Predictions of a model fitted to DFT for possibly hypothetical materials:

| crystal | symmetry | system | method | remark | result |
|---|---|---|---|---|---|
| CoAu2Te5 | C2/c | - | ML-r2SCAN | - | formation energy from the elements 0.0 eV/atom |
| BiAgO3 | Pbcm | - | ML-r2SCAN | - | shear modulus 35 GPa |
| Tm2CrS4 | Pca2_1 | - | ML-HSE06 | 4f levels left out | estimated band-gap energy 1.1 eV |
| Y2Cu5Zn12 | R-3m | pair of Cu_Zn and Zn_Cu antisite defects, charge: 0 | ML-r2SCAN | - | total energy change on exchanging the positions of two nearby atoms -0.1 eV |
| BaZnS2 | Pmc2_1 | - | ML-r2SCAN and r2SCAN+rVV10 | - | total (electronic + ionic) dielectric constant 13 |
| AgGaP2Se6 | P-31c | Cl on Se's site, in the growth that favours it most | ML-r2SCAN+rVV10 with HSE06 band edges | further charges may be stable | defect formation energy at mid-gap 0.9 eV |
| Ba5Ca5In4Te16 | I4/m | - | ML-r2SCAN | - | shear modulus 16 GPa |
| PdSiSb2 | Cmc2_1 | - | ML-r2SCAN+rVV10 | - | formation energy from the elements -0.1 eV/atom |